Values estimated by a neural network for known or invented materials (not calculations)

crystal; space group; system; functional; remark; result
monoclinic Al10Ga10Bi2Sb7As7P4 (100) surface; P2_1/c; -; ML-r²SCAN; -; surface energy per unit area 0.6 J/m^2
trigonal Ba3ZnNb2O9 (barium zinc niobate); P-3m1; K at the Ba position, growth conditions most conducive to defect formation; ML-r²SCAN with HSE06 band edges; further charges may be stable; formation energy with the Fermi level at midgap 0.0 eV
triclinic AgGeTe2; P-1; Te-site vacancy, growth conditions most conducive to defect formation; ML-r²SCAN with HSE06 band edges; further charges may be stable; formation energy with the Fermi level at midgap 1.0 eV
monoclinic Ba2Pd2Ga; C2/c; -; ML-r²SCAN; -; ΔE_f -0.6 eV/atom